Values estimated by a neural network for real and hypothetical materials (not simulated directly)

According to ML-RPBE, the (10-1) surface of RbSc3Rh3O10 (C2/m) has an adsorption energy of O by RPBE of 1.91 eV. According to ML-r2SCAN+rVV10, trigonal CaSn₃I₄BrCl₃ (P3m1, no. 156) has a hole mass of 1.42 m_e. According to ML-r2SCAN and r2SCAN+rVV10, rhombohedral PI₃ (R3̄, no. 148) has a static dielectric constant of 9.6. At the ML-r2SCAN level, orthorhombic ScMn₂PN (Cmcm, no. 63) shows a shear modulus of 86 GPa. At the ML-r2SCAN level, the tetragonal La₂MoO₅ (120) surface (I4/m, no. 87) shows an ionization potential of 4.23 eV. According to ML-r2SCAN, Ta6In2Ge15Te6As5 (C2/m) has a bulk modulus of 44.9 GPa. At the ML-r2SCAN level, the (110) surface of TiNb3 (Fm-3m) shows a work function of 4.50 eV. At the ML-r2SCAN level, the (11-20) surface of IrB3 (P63/mmc) shows a surface energy of 1.57 J/m2. According to ML-r2SCAN+rVV10 with HSE06 band edges, RbLuSe₂(101̄4) covered by ThTe(110) (remark: this method failed a lab check) has an electron barrier of 0.34 eV. At the ML-r2SCAN+rVV10 level, glassy B₂₄.₇Si₁₃.₉K₁.₂O₄₉.₃N₁₀.₈ (remark: a learned potential made the glass) shows a density of 2.08 g/cm³. At the ML-r2SCAN+rVV10 level, B5H11Cl2N3 (P21) shows an electron effective mass of 4.9 m_e. At the ML-r2SCAN with HSE06 band edges level, Al on Mg's site in MgTiO3 (R-3) (in the growth that favours it most) (remark: further charges may be stable) shows a formation energy with Fermi level in mid gap of -1.13 eV. At the ML-r2SCAN level, the monoclinic CsNb(PO₄)₂ (001) surface (C2/m, no. 12) shows an ionization potential of 5.76 eV. At the ML-r2SCAN+rVV10 level, Al(001) deposited on KCl(110) (remark: this method failed a lab check) shows a work of separation of 0.29 J/m². According to ML-r2SCAN, Sc3Al4Ga4Fe5Pt18 (P3m1) (remark: without LO-TO splitting) has a highest zone-center phonon of 337 cm-1. According to ML-r2SCAN+rVV10, glassy Sn₂₆.₄Zn₄.₆In₄.₆O₆₄.₃ (remark: a learned potential made the glass) has a formation energy of -1.73 eV/atom. At the ML-r2SCAN with HSE06 band edges level, the H interstitial (Hᵢ) in monoclinic CF₄ (C2/c, no. 15) (remark: further charges may be stable) shows a transition level above valence band (0/-1) of 6.67 eV. According to ML-r2SCAN+rVV10, the cubic PdAuIn₂ (331) surface (Fm3̄m, no. 225) has a work function of 4.46 eV. According to ML-r2SCAN, MoTi on amorphous ZrO2 with 4.5 O/nm² between them (remark: a learned potential made the glass; this method failed a lab check) has an effective work function of 3.82 eV. According to ML-r2SCAN+rVV10, Hf(0001) on YAlO3(010) (orthorhombic perovskite structure) (remark: this method failed a lab check) has a work of separation of 3.08 J/m². According to ML-r2SCAN, cubic SrCu₄Sb₁₂ (Im3̄, no. 204) has a mean linear thermal expansion at 300 K of 15.8 ppm/K. According to ML-r2SCAN, Ac2Zr2O7 (Fd-3m) has a shear modulus of 85 GPa. According to ML-r2SCAN+U+rVV10, triclinic Co₅Sb₂H₂O₁₂ (P1̄, no. 2) has an electron effective mass of 0.60 m_e. At the ML-r2SCAN with HSE06 band edges level, N incorporated on the O sublattice (NO) in rhombohedral Sc₆WO₁₂ (R3̄, no. 148) (optimal growth conditions for forming the defect) (remark: further charges may be stable) shows a formation energy with Fermi level in mid gap of 1.95 eV.